# Machine-learning estimates for real and hypothetical materials (not calculations)

We ran ML-HSE06 on Ti3AlMoP2O14 [P4/ncc] and found that its estimated E_gap is 1.74 eV.

We ran ML-r2SCAN+rVV10 with HSE06 band edges on a Bi₂Te₂Se(0001)/KN₃(100) heterostructure and found that its valence band discontinuity ΔEv (positive if higher in Bi₂Te₂Se) is 0.92 eV.

We ran ML-r²SCAN on the Zn-Pd-Fe compound Zn₂Pd₂Fe [P4/mbm] and found that its plasma energy is 4.76 eV.

When the (101) surface of AgHg2AlSe4 [I-42m] (from the bulk band edges) is calculated with ML-HSE06, the E_vac − E_VBM is 6.13 eV.

We ran ML-r²SCAN on the VCdCaO₃Te (110) surface [P4mm] and found that its γ_surf is 0.55 J m⁻².

When Cmcm HfGe2(010) on Ima2 Mg2Ga2O5(100) is calculated with ML-r2SCAN+rVV10 (remark: this method failed a lab check), the work of separation is 2.45 J m⁻².

We ran ML-r2SCAN on a learned potential's paths on tungsten vacancy hopping in W-Al compound W₃Al [Pm-3n] (path: the easiest) and found that its E_mig is 2.44 eV.

We ran ML-r²SCAN on non-crystalline SiO₂–Ta₂O₅–Al₂O₃–Sc₂O₃ (56.1 mol% SiO₂, 25.9 mol% Ta₂O₅, 10.8 mol% Al₂O₃, 7.2 mol% Sc₂O₃) (remark: a learned potential made the glass) and found that its estimated Eg (with band tails) is 3.88 eV.

When a-ZrO₂ covered by largely disordered TlV is calculated with ML-r²SCAN (remark: a learned potential made the glass), the work per unit area to separate the interface without relaxation is 1.30 J m⁻².

When C12H8Cl2CoN4S2 [P-1] is calculated with ML-HSE06, the estimated E_gap is 3.01 eV.

When Sc₃La₈Sb₅O₂₄ [P-1] is calculated with ML-r²SCAN, the estimated E_gap is 2.87 eV.

We ran ML-r²SCAN on the (10-17) surface of Mg3Al2Se6 [R3] and found that its γ_surf is 0.48 J m⁻².